Machine-learning estimates, not calculations

## Al (111) [Fm-3m]/MnSb (10-10) [P6_3/mmc] interface
ML-estimated r2SCAN+rVV10 results
work of separation per unit area: 1.36 J/m2

## Fm-3m Rh(100) on P42/mnm CrO2(100)
ML-estimated r2SCAN+rVV10 results
work of separation per unit area: 2.19 J/m2

## CuGaSe2 (110) [I-42d]/BeTe (110) [F-43m] interface
ML-estimated r2SCAN+rVV10 results
work of separation per unit area: 1.15 J/m2

## Ge (111) [Fd-3m]/MgAl2C2 (0001) [P-3m1] interface
ML-estimated r2SCAN+rVV10 results
work of separation per unit area: 1.52 J/m2

## Zr(0001) on RhSi(110) (FeSi structure)
ML-estimated r2SCAN+rVV10 results
remark: this method has passed no lab check, and failed one on pairs that react
interface separation energy: 3.96 J/m2

## NaInS2 (10-14) [R-3m]/PbSe (100) [Fm-3m] interface
ML-estimated r2SCAN+rVV10 results
work of separation per unit area: 0.39 J/m2

## Nb3Pt (110) [Pm-3n]/FeAl6 (100) [Cmcm] interface
ML-estimated r2SCAN+rVV10 results
work of separation per unit area: 4.3 J/m2

## YSF (10-10) [P6_3/mmc]/PbTiO3 (100) [P4mm] interface
ML-estimated r2SCAN+rVV10 results
work of separation per unit area: 0.55 J/m2

## GaSe (0001) [P-6m2]/Cs2SnCl6 (111) [Fm-3m] interface
ML-estimated r2SCAN+rVV10 results
work of separation per unit area: 0.24 J/m2

## RbN3 (100) [I4/mcm]/BiI3 (0001) [R-3] interface
ML-estimated r2SCAN+rVV10 results
work of separation per unit area: 0.22 J/m2

## MgB2 (0001) [P6/mmm]/PdCu3 (111) [Pm-3m] interface
ML-estimated r2SCAN+rVV10 results
work of separation per unit area: 3.88 J/m2

## Cr(110) on LaScO3(001) (orthorhombic perovskite structure)
ML-estimated r2SCAN+rVV10 results
remark: this method failed a lab check: a work of adhesion's change between two substrates
interface separation energy: 2.1 J/m2

## Li (110) [Im-3m]/Cs (110) [Im-3m] interface
ML-estimated r2SCAN+rVV10 results
work of separation per unit area: 0.36 J/m2

## interface between Pt3Sn (111) and Hf-ended aluminium diboride-structured HfB2 (0001)
ML-estimated r2SCAN+rVV10 results
remark: this method has passed no lab check, and failed one on pairs that react
interface separation energy: 5.07 J/m2

## MoGe2 (100) [Pnma]/CrI3 (0001) [R-3] interface
ML-estimated r2SCAN+rVV10 results
remark: this method failed a lab check: work of separation
work of separation per unit area: 0.43 J/m2

## Pm-3m LaCd(100) on P4/nmm CuMnAs(100)
ML-estimated r2SCAN+rVV10 results
work of separation per unit area: 2.26 J/m2